C₁₅H₁₉CoO (P1̄, no. 2) by ML-r2SCAN -> conduction-band effective mass 12.0 m₀
CaHfₓTi₁₋ₓO₃ (x = 0.5)–LaₓBi₁₋ₓLuO₃ (x = 0.5) heterointerface, (001) orientation, at the in-plane lattice constant of NdScO₃ by an ML model of a dielectric-dependent hybrid+SOC (remark: this method failed a lab check) -> conduction band lineup (La₀.₅Bi₀.₅LuO₃ measured from CaHf₀.₅Ti₀.₅O₃) 0.30 eV
ZnAlGeN₃ (P6₁, no. 169), point defect S_N, in the growth environment that most promotes this defect by ML-r²SCAN with HSE06 band edges (remark: further charges may be stable) -> defect formation enthalpy with the Fermi energy at midgap 1.77 eV
Mg₄NiS₅(011̄8) surface (R3m, no. 160) by ML-r²SCAN+rVV10 -> IP 5.49 eV
Sn-Mg-P-O glass (cation ratio Sn:Mg:P = 54:31:15) by ML-r²SCAN+rVV10 (remark: a learned potential made the glass) -> Young's modulus E 112 GPa
cadmium telluride (001)/WNi₄ interface by ML-r2SCAN -> interfacial energy 1.14 J/m^2
Ge-Zr-W-O glass (cation ratio Ge:Zr:W = 52:29:19) by ML-r²SCAN+rVV10 (remark: a learned potential made the glass) -> density 4.63 g/cc
BaZrWN4 (P21/m), Dy on Ba's site by ML-DD-RSH-CAM (remark: further charges may be stable; 4f levels left out) -> (+/0) charge transition level above the VBM 3.18 eV
In₀.₁₈₇₅Ga₀.₈₁₂₅As₀.₃₇₅P₀.₆₂₅–In₀.₀₆₂₅Al₀.₄₃₇₅Ga₀.₅As₀.₃₇₅P₀.₆₂₅ heterointerface, (001) orientation, at the in-plane lattice constant of GaAs by ML-HSE06+SOC (remark: this method failed a lab check) -> valence band lineup (In₀.₁₈₇₅Ga₀.₈₁₂₅As₀.₃₇₅P₀.₆₂₅ measured from In₀.₀₆₂₅Al₀.₄₃₇₅Ga₀.₅As₀.₃₇₅P₀.₆₂₅) 0.21 eV
amorphous Mg59Al36Sr5 oxide by ML-r²SCAN+rVV10 (remark: a learned potential made the glass) -> Young's modulus E 122 GPa
SiGe(110)/zirconium interface by ML-r²SCAN with HSE06 band edges (remark: this method failed a lab check) -> n-type Schottky barrier height 0.60 eV
β-Al₁.₂₅In₀.₅Ga₀.₂₅O₃–β-(AlₓGa₁₋ₓ)₂O₃ (x = 0.625) heterointerface, (001) orientation, at the in-plane lattice constant of β-Ga₂O₃ by an ML model of a dielectric-dependent hybrid+SOC (remark: this method failed a lab check) -> valence band lineup (β-Al₁.₂₅In₀.₅Ga₀.₂₅O₃ measured from β-Al₁.₂₅Ga₀.₇₅O₃) 0.11 eV